Learned estimates of DFT results for real and hypothetical materials (not simulated directly).

When a Ca3BiN(110)/TiGe2(111) stack is calculated with ML-r²SCAN+rVV10 (remark: this method failed a lab check), the work of interfacial separation is 1.05 J/m^2.

When TiV4W(010) (space group #58) is calculated with ML-r2SCAN, the adsorption energy E_ads of Cl at the r2SCAN level is -2.80 eV.